# Neural-network predictions

tetragonal AlGaAs2(100) [zincblende (110)]/rhombohedral MoS2(0001) by ML-r2SCAN+rVV10 with HSE06 band edges -> VBO (AlGaAs2 − MoS2) 0.22 eV
cubic AuMg3 in Pm-3m, (110) face by ML-LDA -> vacuum work function 3.90 eV
cubic strontium monoselenide (SrSe) in Pm-3m by ML-r2SCAN+rVV10 -> CBM effective mass 0.41 m_e
film of L12 VRh3(110) on cubic ZrN(100), lattice match 2 by ML-r2SCAN+rVV10 (remark: this method failed a lab check) -> ideal work of separation (W_sep) 3.22 J m-2
ZnGaPS in R3m, Ga migration by the vacancy mechanism, charge: 2, path: the easiest by ML-r2SCAN+rVV10 on a learned potential's paths -> migration energy 1.71 eV
Hf9Zr3Nb12VPd7 in Pc by ML-r2SCAN, quasi-harmonic to first order -> r2SCAN-calculated average linear thermal expansivity at T = 300 K 7.6 10⁻⁶/K
orthorhombic Sr2LaMoO5N in Cmc2_1 by ML-HSE06 -> predicted energy gap 4.23 eV
rhombohedral Ir3Ga2S2 in R-3m by ML-r2SCAN+rVV10 -> formation enthalpy -0.40 eV/atom
cubic La3GdO6 in Ia-3 by ML-r2SCAN -> orientation-averaged linear expansion coefficient α(300 K) 7.5 10⁻⁶/K
Th2COTe in Cccm by ML-r2SCAN+rVV10 -> CBM effective mass 0.68 m_e
orthorhombic MgTa2In2O9 in Fmm2 by ML-HSE06 -> static ε_r 38.5
orthorhombic BaIn2Se2S2 in Cccm, (010) face, from the bulk band edges by ML-HSE06 -> IP 4.71 eV
tetragonal ordered MgTe0.5S0.5 in I-42d, migration of the Te interstitial, ion charge: 2, path: the easiest by ML-HSE06 on a learned potential's paths -> migration energy 0.28 eV
rhombohedral RbNaSnO3 in R-3m, Va(O) by ML-HSE06 (remark: further charges may be stable) -> donor level (0/+) above E_v 2.75 eV
tetragonal UOBr in P4/nmm by ML-HSE06 -> high-frequency dielectric constant ε_∞ 5.14
amorphous Si55Al23Ta22 oxide by ML-HSE06 (remark: a learned potential made the glass) -> predicted energy gap including band tails 4.97 eV